Estimates for ideal, clean interfaces

Calculations on rhombohedral KPrO₂ (101̄4) deposited on orthorhombic Bi₂TeO₆ (010) with ML-predicted r²SCAN+rVV10 yield a work of separation (WoS) of 1.54 J/m². Calculations on orthorhombic Rh₂S₃ (010) deposited on cubic BAs (110) with ML-predicted r²SCAN+rVV10 yield a work of separation (WoS) of 1.88 J/m². Calculations on hexagonal Os (101̄0) deposited on cubic Ni₃Ge (111) with ML-predicted r²SCAN+rVV10 yield a work of separation (WoS) of 4.79 J/m². Calculations on hexagonal Ho (101̄0) deposited on hexagonal ZrTe (101̄0) with ML-predicted r²SCAN+rVV10 yield a work of separation (WoS) of 1.82 J/m². Calculations on Pm-3n Mo3Si(100) on R-3m BaGeF6(01-12) with ML-predicted r²SCAN+rVV10 (remark: this method failed a lab check: work of separation) yield a work of separation (WoS) of 0.92 J/m². Calculations on orthorhombic TaB (111) deposited on rhombohedral PdCoO₂ (011̄2) with ML-predicted r²SCAN+rVV10 yield a work of separation (WoS) of 3.16 J/m². With ML-predicted r²SCAN+rVV10, we obtain for hexagonal AlB₂ (0001) deposited on rhombohedral RbSmS₂ (0001) (remark: this method failed a lab check: work of separation) a work of separation (WoS) of 0.32 J/m². Calculations on cubic NaI (100) deposited on tetragonal GeO₂ (100) with ML-predicted r²SCAN+rVV10 yield a work of separation (WoS) of 0.32 J/m². Calculations on cubic HoHg (111) deposited on trigonal Sb₂Te (0001) with ML-predicted r²SCAN+rVV10 yield a work of separation (WoS) of 2.35 J/m². With ML-predicted r²SCAN+rVV10, we obtain for trigonal CaI₂ (0001) deposited on cubic K₂S (111) a work of separation (WoS) of 0.14 J/m². With ML-predicted r²SCAN+rVV10, we obtain for cubic V₃Si (100) deposited on cubic Nb (100) a work of separation (WoS) of 4.66 J/m². Calculations on the Sr (001)/TaN (101̄1) (ε-TaN structure) interface with ML-predicted r²SCAN+rVV10 (remark: this method has passed no lab check, and failed one on pairs that react) yield an interfacial cleavage energy of 1.93 J/m². Calculations on Pm-3m ErMg(110) on Pnma Ca2GeO4(010) with ML-predicted r²SCAN+rVV10 (remark: this method failed a lab check: work of separation) yield a work of separation (WoS) of 1.47 J/m². Calculations on tetragonal V₈N (110) deposited on cubic ScSb (100) with ML-predicted r²SCAN+rVV10 yield a work of separation (WoS) of 2.81 J/m². Calculations on tetragonal MnIr (112) deposited on orthorhombic BaPd (010) with ML-predicted r²SCAN+rVV10 yield a work of separation (WoS) of 1.97 J/m². Calculations on cubic YZn (111) deposited on orthorhombic SiSe₂ (010) with ML-predicted r²SCAN+rVV10 (remark: this method failed a lab check: work of separation) yield a work of separation (WoS) of 1.96 J/m². Calculations on hexagonal Mg (0001) deposited on hexagonal YSi₂ (101̄1) with ML-predicted r²SCAN+rVV10 yield a work of separation (WoS) of 1.39 J/m². With ML-predicted r²SCAN+rVV10, we obtain for W (111) (Im3̄m) deposited on rhombohedral As (0001) a work of separation (WoS) of 2.82 J/m². Calculations on Fm-3m Ac(100) on I4/mmm Sr3Ti2O7(001) with ML-predicted r²SCAN+rVV10 (remark: this method failed a lab check: work of separation) yield a work of separation (WoS) of 1.47 J/m². With ML-predicted r²SCAN+rVV10, we obtain for orthorhombic NiB (010) deposited on tetragonal AuI (001) (remark: this method failed a lab check: work of separation) a work of separation (WoS) of 0.6 J/m². With ML-predicted r²SCAN+rVV10, we obtain for orthorhombic Ga (111) deposited on cubic BaF₂ (110) (remark: this method failed a lab check: work of separation) a work of separation (WoS) of 0.61 J/m². Calculations on cubic Ba₃SnO (110) deposited on tetragonal CoPt (001) with ML-predicted r²SCAN+rVV10 yield a work of separation (WoS) of 1.92 J/m². With ML-predicted r²SCAN+rVV10, we obtain for Fm-3m Ni(110) on P63/mmc Os(10-10) a work of separation (WoS) of 4.47 J/m². With ML-predicted r²SCAN+rVV10, we obtain for hexagonal Ta₂GaC (0001) deposited on hexagonal CoSn (202̄1) a work of separation (WoS) of 4.06 J/m². Calculations on hexagonal TaSi₂ (101̄0) deposited on cubic PbTe (100) with ML-predicted r²SCAN+rVV10 (remark: this method failed a lab check: work of separation) yield a work of separation (WoS) of 1.4 J/m². Calculations on orthorhombic Nb₂C (100) deposited on cubic NbN (100) with ML-predicted r²SCAN+rVV10 yield a work of separation (WoS) of 3.08 J/m². Calculations on cubic ZrIr₃ (111) deposited on rhombohedral La₄Ti₃O₁₂ (0001) with ML-predicted r²SCAN+rVV10 (remark: this method failed a lab check: work of separation) yield a work of separation (WoS) of 1.74 J/m². Calculations on tetragonal Ir₃Si (001) deposited on hexagonal ZrB₂ (0001) with ML-predicted r²SCAN+rVV10 yield a work of separation (WoS) of 6.52 J/m². Calculations on Fm-3m NbN(100) on I4/mcm Hf2Si(101) with ML-predicted r²SCAN+rVV10 yield a work of separation (WoS) of 3.38 J/m². Calculations on I4/m Ti5Se4(100) on I4/mmm Dy2O2Te(103) with ML-predicted r²SCAN+rVV10 (remark: this method failed a lab check: work of separation) yield a work of separation (WoS) of 0.86 J/m². With ML-predicted r²SCAN+rVV10, we obtain for Cmcm Hf3AlN(021) on P63/mmc Cd(10-11) a work of separation (WoS) of 2.63 J/m². Calculations on monoclinic Sr₂Ru₃O₁₀ (101̄) deposited on tetragonal ZrAl₃ (001) with ML-predicted r²SCAN+rVV10 yield a work of separation (WoS) of 4.67 J/m².